Predictions of a model fitted to DFT for possibly hypothetical materials (not calculations).

| Formula | Space group | Functional | Debye sound velocity v$_{D}$ [km s⁻¹] |
|---|---|---|---|
| YAl$_{4}$Zn$_{4}$CoSi | #107 | ML-r²SCAN | 3.68 |
| Mg$_{4}$Mn$_{5}$Te$_{3}$O$_{18}$ | #15 | ML-r²SCAN+U | 3.81 |
| Sc$_{10}$Sb$_{3}$As$_{3}$ | #189 | ML-r²SCAN | 3.55 |
| CaPtZn$_{3}$ | #107 | ML-r²SCAN | 1.87 |
| Zr$_{6}$CrBi$_{2}$ | #189 | ML-r²SCAN | 2.69 |
| Sc$_{16}$Cu$_{7}$W | #10 | ML-r²SCAN | 3.00 |
| Fr$_{6}$MgO$_{4}$ | #137 | ML-r²SCAN+U | 1.30 |
| Ti$_{2}$MgTe$_{4}$ | #8 | ML-r²SCAN | 2.38 |
| LaCo$_{9}$Ni$_{3}$B$_{6}$ | #4 | ML-r²SCAN | 4.16 |
| LaMoN$_{3}$ | #12 | ML-r²SCAN | 2.99 |
| YCoCu | #63 | ML-r²SCAN | 2.59 |
| Zr$_{4}$InAlN$_{2}$ | #187 | ML-r²SCAN | 4.24 |
| La$_{8}$Te | #189 | ML-r²SCAN | 1.81 |
| SrAlIrGa | #160 | ML-r²SCAN+rVV10 | 2.60 |
| KInV2O7 | P-1 | ML-r²SCAN | 2.92 |
| antimony(V) fluoride | #194 | ML-r²SCAN+rVV10 | 1.69 |
| Y$_{5}$Zr$_{3}$N$_{8}$ | #166 | ML-r²SCAN | 5.36 |
| Ta$_{5}$Si$_{6}$ | #65 | ML-r²SCAN | 3.46 |
| BiLa6S5 | C2/m | ML-r²SCAN | 2.88 |
| ScPt5Ge | P4/mmm | ML-r²SCAN | 2.59 |
| LaRuSbF | #129 | ML-r²SCAN | 2.76 |
| BaLaNi$_{2}$P$_{2}$ | #164 | ML-r²SCAN+rVV10 | 3.02 |
| Na$_{2}$In$_{2}$GeTe$_{6}$ | #9 | ML-r²SCAN+rVV10 | 1.38 |
| Ca$_{2}$CeNbO$_{6}$ | #12 | ML-r²SCAN+U | 3.88 |